Q: What does ML-r²SCAN+rVV10 give for the C15 HfMo2(100)/cubic Cu3NbS4(110) interface (remark: this method failed a lab check)?
A: The interfacial work of separation is 3.02 J/m2.

Task: estimate the ML-r2SCAN result for amorphous Si0.72La0.28O1.33N0.35 (remark: a learned potential made the glass).
Answer: E_form -2.72 eV atom⁻¹

Task: estimate the ML-r2SCAN result for an orthorhombic RbVNAs2(0 1 1) slab (Cccm, no. 66).
Answer: surface energy 0.26 J/m2

Task: estimate the ML-r2SCAN result for Sr3O(OH)4 (P-3m1).
Answer: εs 11.4

Q: What does ML-r2SCAN give for hexagonal manganese aluminum germanide (MnAl4Ge4) (P63/mmc, no. 194)?
A: The bulk modulus B is 77 GPa.

Task: estimate the ML-r2SCAN result for amorphous In56Ga31Zn13 oxide (remark: a learned potential made the glass).
Answer: static relative permittivity εr 14.5

Task: estimate the ML-r²SCAN+rVV10 result for amorphous SiO2-K2O-Na2O (molar ratio 74.2:16.4:9.4) (remark: a learned potential made the glass).
Answer: modulus of elasticity 40.3 GPa

Task: estimate the ML-HSE06 result for trigonal KBa2CrTa2O9 (P-3m1, no. 164).
Answer: predicted band gap Eg 3.79 eV

Task: estimate the ML-r²SCAN+rVV10 result for K2Hg3S4 (Ibam).
Answer: predicted band gap Eg 2.03 eV

Q: What does ML-r2SCAN give for Sr5Y6O14 (Cmc21)?
A: The mh is 6.0 m₀.

Task: estimate the ML-HSE06 result for CsCeF4 (P2/c).
Answer: ε∞ 2.25

Task: estimate the ML-r2SCAN result for amorphous Ti64La33Hf3 oxide (remark: a learned potential made the glass).
Answer: static relative permittivity εr 26.9

Task: estimate the ML-HSE06 result for orthorhombic potassium titanium uranium sulfide (KTiU2S4) (Cmcm, no. 63).
Answer: predicted band gap Eg 0.00 eV

Q: What does ML-r²SCAN with HSE06's shift give for amorphous Y2O3-La2O3 (molar ratio 80:20) (remark: a learned potential made the glass; this method failed a lab check)?
A: The predicted Tauc gap is 5.16 eV.

Task: estimate the ML-r2SCAN result for hexagonal manganese tin oxide (Mn2Sn3O8) (P63mc, no. 186) (remark: without LO-TO splitting).
Answer: top zone-centre optical mode 658 cm-1

Q: What does ML-r2SCAN give for hexagonal CaPtSn intermetallic (P-62m, no. 189)?
A: The ρ(300 K) is 29.5 μΩ-cm.